Approximate values from a learned model for possibly hypothetical materials (not simulated directly).

| crystal | space group | case | theory | remark | result |
|---|---|---|---|---|---|
| Mg3TiO4 | Pm-3m | - | ML-r2SCAN | - | modulus of rigidity 121 GPa |
| amorphous ScYZrLaOx (Sc:Y:Zr:La = 44:26:19:11) | - | - | ML-r²SCAN+rVV10 | a learned potential made the glass | per-atom formation energy -3.77 eV per atom |
| amorphous Si53Ge15Te32 | - | - | ML-r²SCAN+rVV10 | a learned potential made the glass | mass density ρm 4.10 g/cc |
| cubic CdTe(110) on top of rhombohedral Ba3Nb2O8(01-12) | - | - | ML-r²SCAN+rVV10 with HSE06 band edges | - | barrier height for holes going from the film to the substrate 2.47 eV |
| Ba2Ca10FeIr2Sr16 | Imm2 | - | ML-r2SCAN | - | modulus of rigidity 8.1 GPa |
| ordered CaTe0.2S0.8 | R-3m | - | ML-HSE06 | - | high-frequency dielectric constant ε∞ 4.85 |
| Cu4Dy4K2Se9 | C2/m | - | ML-r²SCAN+rVV10 | - | isotropic average of the lattice thermal conductivity tensor at 300 K without isotopic disorder (phonon Boltzmann equation, r2SCAN meta-GGA) 1.29 W/m·K |
| rhombohedral NaN3(01-12)/tetragonal AuBr(001) | - | - | ML-r²SCAN+rVV10 | this method failed a lab check | separation work 0.18 J/m2 |
| InAsP (P fraction 0.625)/ZnSeTe (Te fraction 0.9375) grown on In0.875Ga0.125As(001) | - | - | ML-HSE06 + spin-orbit coupling | this method failed a lab check | barrier height for electrons going from the first layer to the second layer 1.20 eV |
| BaO9SnTi3 | P-6c2 | aluminum dopant on a tin site (Al_Sn) | ML-r²SCAN with HSE06 band edges | further charges may be stable | (−/0) level relative to the valence band maximum 1.18 eV |
| amorphous Si0.8Er0.2O1.9/Ga2AsP | - | - | ML-r²SCAN with hybrid band edges | a learned potential made the glass; this method failed a lab check; 4f levels left out | conduction-edge offset (insulator relative to the semiconductor) 3.00 eV |
| Pb(100)–1L-PbI2 interface | - | - | ML-r²SCAN+rVV10 | - | work of adhesion W_adh for rigid separation 0.22 J/m2 |
| Ba2Bi2Fe3O11Sc | Cm | - | ML-r²SCAN+U and HSE06 | - | εs 25.6 |
| Ba2ScGaSiAu3 | C2 | - | ML-r²SCAN+rVV10 | - | unscreened plasma frequency 2.52 eV |
| Ir(001) coating on M′-fergusonite-structured YTaO4(−111) | - | - | ML-r²SCAN+rVV10 | this method failed a lab check | ideal work of separation (W_sep) 1.44 J/m2 |
| 3C-SiC(001)–Be interface | - | - | ML-r²SCAN with HSE06 band edges | this method failed a lab check | n-SBH 0.18 eV |
| AgCaP2Sc | P3m1 | - | ML-r²SCAN+rVV10 | - | estimated E_gap 0.34 eV |
| K2MgPb | Cmcm | - | ML-r2SCAN | - | electron effective mass 0.170 mₑ |
| O8PdSc4 | Cmmm | - | ML-r²SCAN+U | - | bulk elastic modulus 160 GPa |
| Ge4MgPt3Y2 | P-4m2 | - | ML-r2SCAN | - | estimated E_gap 0.00 eV |
| TcMg on amorphous Al2O3 | - | - | ML-r2SCAN | a learned potential made the glass | work of adhesion Wad for rigid separation 1.73 J/m2 |
| Ge3Hf | Imma | hafnium–germanium anti-site defect pair, charge: 0 | ML-r2SCAN | - | formation energy of a close antisite pair 2.72 eV |
| manganese tris(metaphosphate) | P-1 | - | ML-r²SCAN+U | - | mh 12.3 mₑ |
| Rb2SrCu2P2S9 | P1 | interstitial Cu | ML-HSE06 | further charges may be stable | (0/+) level relative to the valence band maximum 1.83 eV |